Within ML-r2SCAN, HfTiFe2Si2Rh2 [R3m] is found to have a bulk resistivity at room temperature of 45.8 uOhm cm.
Within ML-r²SCAN+rVV10, the niobium(110)/monolayer MoSSe (S side down) junction is found to have an energy per unit area to separate the interface into unrelaxed slabs of 2.16 J/m².